| compound | functional | remark | static relative permittivity εr |
|---|---|---|---|
| amorphous ZnO-Ga2O3-Al2O3 (25.5 mol% Ga2O3 and 20.4 mol% Al2O3, balance ZnO) | ML-DFT (r2SCAN) | a learned potential made the glass | 11 |